Estimates, from a fitted model

# ML-estimated shear modulus [GPa]; ML-estimated highest phonon frequency [meV]; ML-estimated formation enthalpy [eV/at.]; ML-estimated hardness [GPa]; ML-estimated Debye temperature [K]
C2V3 is 160 88.2 -0.58 20 755
Cs3H5Li6Te2 is 14 110 -0.71 1.6 231
Fe0.58Ni0.42 (space group Im-3m) is 58 36.4 -0.04 2.2 383
Mn3Te (space group Pm-3m) is 36 29.7 -0.15 3.0 260
Ni2S4Si is 40 66.1 -0.63 4.3 388
Zr0.97Nb0.03 is 35 21.7 -0.06 1.5 267
KV2GaAg2O8 is 28 114 -1.91 4.3 330
Co4Ni is 80 34.2 -0.02 1.5 454